Machine-learning estimates, not calculations

Formula & System & Method & Result \\
\hline
CdTe & interstitial N diffusion, q = -1 & ML-estimated r2SCAN meta-GGA & migration barrier 0.92 eV \\
GaAs & F–Fe defect pair (F$_\text{As}$–Fe$_\text{Ga}$) & ML-estimated HSE06 hybrid DFT & complex binding energy (neutral pair from neutral constituents, positive if bound) 1.2 eV \\